# Machine-learning estimates for materials that may not exist (not first-principles results)

[ML-r2SCAN meta-GGA] TiNiSn (F-43m): density = 7.19 g/cm³
[ML-r2SCAN meta-GGA] Ba3V4Ag3 (R3m): bulk over shear modulus = 2.66